Surrogate-model predictions

Compound, Theory, Remark, Work of separation [J/m²]
LuMg(111)/Ca4As2O(101) junction, estimated r²SCAN+rVV10, this method failed a lab check: work of separation, 1.5
chromium nitride (100)/potassium aurate (010) junction, estimated r²SCAN+rVV10, -, 0.4
yttrium fluoride (101)/yttrium niobate (010) junction, estimated r²SCAN+rVV10, -, 0.9
InGaN2(100) [wurtzite (11-20)]/sodium chloride (110) junction, estimated r²SCAN+rVV10, -, 0.7
scandium trialuminide (111)/Ta2Ni(110) junction, estimated r²SCAN+rVV10, -, 4.5
titanium carbide (100)/Ba5Sb4(100) junction, estimated r²SCAN+rVV10, this method failed a lab check: work of separation, 1.1
I-42d CuGaS2(101) on I-42d CuAlSe2(110), estimated r²SCAN+rVV10, -, 0.5
P42/mnm MgH2(100) on Fm-3m LiBr(100), estimated r²SCAN+rVV10, -, 0.2